Task: estimate the ML-r2SCAN and r2SCAN+rVV10 result for N2Sn2Sr (R-3m, rhombohedral).
Answer: electronic permittivity 8.8

Task: estimate the ML-PBEsol result for Ac2Ge2O7 (Pnma, orthorhombic).
Answer: electronic permittivity 3.73

Task: estimate the ML-HSE06 result for HNa2O5PZn (P2_1/c, monoclinic).
Answer: electronic permittivity 2.38

Task: estimate the ML-r²SCAN result for Sr3CaHf4O12 (Pm).
Answer: electronic permittivity 4.08

Q: What does ML-r²SCAN give for RbPO2NH (R-3)?
A: The electronic permittivity is 2.46.

Q: What does ML-HSE06 give for CsSrCa8PaSb8 (R-3)?
A: The electronic permittivity is 7.42.

Task: estimate the ML-HSE06 result for AgK2NbS4 (Fddd, orthorhombic).
Answer: electronic permittivity 4.03

Task: estimate the ML-r2SCAN and r2SCAN+rVV10 result for zinc indium sulfide (F-43m, cubic).
Answer: electronic permittivity 6.38

Task: estimate the ML-HSE06 result for KAlV12SiO17 (C2/m).
Answer: electronic permittivity 5.46

Task: estimate the ML-HSE06, on the structure from r2SCAN+U result for CaCu3Sn4O12 (Im-3).
Answer: electronic permittivity 4.28

Q: What does ML-HSE06 give for Ti3Zn3H13C15N9 (P-1, triclinic)?
A: The electronic permittivity is 3.21.

Q: What does ML-HSE06 give for AlLiO4Si (Pnma, orthorhombic)?
A: The electronic permittivity is 2.73.

Q: What does ML-r2SCAN+U and HSE06 give for Ag2CrF4 (P2_1/c, monoclinic)?
A: The electronic permittivity is 3.17.

Q: What does ML-r2SCANh give for Na7Be8AgAs8O32 (I-4)?
A: The electronic permittivity is 2.64.

Task: estimate the ML-r²SCAN result for CdKLiTe2 (P4/mcc, tetragonal).
Answer: electronic permittivity by r2SCAN 5.53

Q: What does ML-HSE06 give for AgCr2Na2O8 (C2/m, monoclinic)?
A: The electronic permittivity is 3.85.

Q: What does ML-r2SCANh give for ordered InGa0.5Al0.5O3 (P4_2/nmc, tetragonal)?
A: The electronic permittivity is 3.86.

Task: estimate the ML-HSE06, on the structure from r2SCAN+U result for CaFe2Li3O12P3 (C2/m, monoclinic).
Answer: electronic permittivity 2.83

Q: What does ML-r2SCAN and r2SCAN+rVV10 give for ordered Ba0.5Sr1.5InO3Cl (P-42_1m, tetragonal)?
A: The electronic permittivity is 3.64.

Task: estimate the ML-HSE06 result for B6Ba6HfO18Ra (R-3, rhombohedral).
Answer: electronic permittivity 3.06

Q: What does ML-HSE06 give for Se12Si7Te2 (I-4, tetragonal)?
A: The electronic permittivity is 4.70.

Q: What does ML-r²SCAN give for Ce3K4O9 (Cm, monoclinic)?
A: The electronic permittivity is 3.81.

Task: estimate the ML-r²SCAN result for AgBiMoO5 (P-1, triclinic).
Answer: electronic permittivity 4.81

Task: estimate the ML-r2SCAN and HSE06 result for BiO6VZr (P-1, triclinic).
Answer: electronic permittivity 4.77